TiSnO4 (Cm), In at the Sn position by ML-HSE06 hybrid DFT (remark: further charges may be stable) -> ε(−/0) − E_v 0.44 eV